BaAl2O4(0001) [P6322]/BaMg2P2(0001) [P-3m1], fit 2; ML-r2SCAN+rVV10 (remark: this method failed a lab check); ideal work of separation (W_sep) 1.69 J/m^2
Fm-3m Yb(100) on Pm-3m LaPb3(100); ML-r2SCAN+rVV10 (remark: this method failed a lab check); ideal work of separation (W_sep) 1.86 J/m^2
K2O(111) [Fm-3m]/Cu2ZnSnS4(100) [I-4]; ML-r2SCAN+rVV10 (remark: this method failed a lab check); ideal work of separation (W_sep) 0.53 J/m^2
I4/mmm TaNi2(112) on Pnma SrCaGe(001); ML-r2SCAN+rVV10 (remark: this method failed a lab check); ideal work of separation (W_sep) 2.55 J/m^2
Ti5Si3(10-10) [P63/mcm]/MoSe2(0001) [P63/mmc]; ML-r2SCAN+rVV10 (remark: this method failed a lab check); ideal work of separation (W_sep) 1.60 J/m^2
YSe(100) [Fm-3m]/RuS2(100) [Pa-3]; ML-r2SCAN+rVV10 (remark: this method failed a lab check); ideal work of separation (W_sep) 1.68 J/m^2
Pm-3m NdCd(110) on Pmmm KAuO2(001), fit 4; ML-r2SCAN+rVV10 (remark: this method failed a lab check); ideal work of separation (W_sep) 0.43 J/m^2
HfO2(100) [Pca21]/Co(0001) [P63/mmc], fit 2; ML-r2SCAN+rVV10 (remark: this method failed a lab check); ideal work of separation (W_sep) 1.93 J/m^2
P63/mmc PtSb(10-10) on Fm-3m Au(111); ML-r2SCAN+rVV10 (remark: this method failed a lab check); ideal work of separation (W_sep) 1.51 J/m^2
Ti5Si4(101) [P41212]/AlGaN2(100) [Pmc21] [wurtzite (11-20)], fit 3; ML-r2SCAN+rVV10 (remark: this method failed a lab check); ideal work of separation (W_sep) 2.55 J/m^2
IrO2(110) [P42/mnm]/ZnSnSb2(100) [I-42d]; ML-r2SCAN+rVV10 (remark: this method failed a lab check); ideal work of separation (W_sep) 1.85 J/m^2
R-3 ZnSnF6(01-12) on P21/c TaON(100); ML-r2SCAN+rVV10 (remark: this method failed a lab check); ideal work of separation (W_sep) 1.43 J/m^2